ML-r2SCAN+U, with HSE06's ε∞ gives CaTeO3 in Pnma a static dielectric constant of 10.8.
ML-r2SCAN and HSE06 predicts that Na3EuC3O9 in Ama2 has a static dielectric constant of 7.2.
ML-DFT-r2SCAN gives PbBa5N4F2 in Pnma a static dielectric constant of 26.3.
ML-r2SCANh gives Sr6FeHfB6O18 in R-3 a static dielectric constant of 11.0.
ML-DFT-r2SCAN gives Ca3ZnON2 in P4/mmm a static dielectric constant of 15.0.
ML-DFT-HSE06 predicts that ScAlTiO5 in Cc has a static dielectric constant of 21.1.
ML-r2SCAN+U and HSE06 predicts that Ag2HfO3 (silver hafnium oxide) in P63 has a static dielectric constant of 13.3.
ML-r2SCANh gives Ag2CuPSO3 in C2221 a static dielectric constant of 9.4.
ML-DFT-r2SCAN predicts that TlScO3 (thallium scandium oxide) in P63/mmc has a static dielectric constant of 22.0.
ML-r2SCAN and r2SCAN+rVV10 predicts that BaNdLu2CdPSe5 in P-1 has a static dielectric constant of 17.4.
ML-r2SCAN and HSE06 gives LiCa3RuO6 in R-3c a static dielectric constant of 16.8.
ML-r2SCAN+U and HSE06 gives LiCdPS4 in I-4 a static dielectric constant of 7.4.